The following values are all machine-learning estimates of the named functional's results, rather than calculations or measurements. Some random noise has been added.

Going by surrogate HSE06, the complex binding energy (sum of the two neutral formation energies minus that of the neutral pair) for Zn at an interstitial site next to the Mg-on-Zn substitution in zinc-blende ZnSe should be about 1.0 eV.
Estimated pair dissociation energy (energy needed to split the neutral pair into isolated neutral defects) for interstitial Fe immediately neighbouring a single F atom replacing Te in zinc-blende CdTe (surrogate HSE06): 1.1 eV.
For the pair binding energy (energy of the isolated neutral defects minus that of the neutral pair) for H on the Sb sublattice with the S_i defect as its nearest neighbour in GaSb, the surrogate HSE06 value is 3.3 eV.
The surrogate HSE06 result for the binding energy (separated minus paired, all defects neutral) of Sn on the Hf sublattice as a nearest neighbour of Mn on the Hf sublattice in HfO2 (Pca21) is about 1.07 eV.
Result for In0.5Ga0.5As, with In and Ga in alternate (001) planes (the real alloy is mostly random) containing the V_In defect and a single Zn atom replacing Ga as nearest neighbours, surrogate HSE06 level, pair binding energy (energy of the isolated neutral defects minus that of the neutral pair): 0.3 eV.
In the surrogate HSE06 description of the 1NN complex of Ta on the Te sublattice with a vacancy left by a missing Mo atom in monolayer MoTe2, the binding energy (neutral pair relative to its separate neutral parts, positive if bound) is 3.1 eV.
Based on surrogate HSE06, the neutral-pair binding energy for the 1NN complex of the Mn-on-Cd substitution with H occupying one Te site in CdTe (F-43m) is estimated at 0.8 eV.
The surrogate HSE06 prediction for the neutral-state binding energy of Te substituting for O with one Li atom in an interstitial position as its nearest neighbour in Sc2O3 is 0.2 eV.
What does surrogate HSE06 give for the defect-pair binding energy of interstitial Cl as a nearest neighbour of one Ga atom in place of a host Zn atom in ZnO (P63mc) (remark: all defects neutral)? 2.68 eV.
Surrogate HSE06 | a single La atom replacing Ga adjacent to the Cl-on-P substitution in GaP (F-43m) | neutral-pair binding energy (positive when the pair is more stable than its separate neutral parts) | 1.51 eV
Method: surrogate HSE06; property: neutral-state binding energy; structure: a pair of adjacent defects in zinc-blende ZnSe comprising As on the Se sublattice and the Fe interstitial; value: about 2.5 eV.
Property: binding energy (separated minus paired, all defects neutral); system: the 1NN complex of a single Cu adatom with the In_Mo substitutional defect in monolayer MoS2; surrogate HSE06 value: 2.0 eV.
